Approximate values: calculated results with some random noise added.

Question: For AlAs/GaAs on Al0.125Ga0.875As(001), what is the hole barrier from the first layer into the second in approximate HSE06 + SOC? Answer: -0.7 eV.
The binding energy (positive if they attract) (Cd_In(-1) + Se_P(+1) → Cd_In–Se_P(0)) for a complex of a Cd dopant on an In site and a Se dopant on a P site (CdIn–SeP) in zinc-blende InP (No. 216), according to approximate r2SCAN meta-GGA, is about 0.83 eV.
With approximate r2SCAN meta-GGA, the energy relative to the main interface site (in place of Si, in the sixth atomic layer of Si) for Pb replacing Ge or Si at the interface between Ge and the Si(111) substrate (sheet concentration of 1.95×10¹⁴ atoms/cm²) is 0.12 eV.
Applied to Zr migration by the interstitial mechanism in AlN (P63mc, wurtzite, charge +2), approximate r2SCAN meta-GGA gives the migration barrier (within the (0 0 1) plane) as about 2.3 eV.
Result for Mo migration by the vacancy mechanism in Ir (Fm-3m, fcc, on Ir's site, paired with a vacancy of Ir), approximate r2SCAN meta-GGA level, vacancy formation energy: about 1.00 eV.
The approximate r2SCAN meta-GGA functional places the segregation energy (from the interior of GaAs) for O as an interstitial at the interface of GaAs on Ge(001) (1.55×10¹⁴ per cm²) (remark: a nearly equal site gives another shift) at about -0.52 eV.
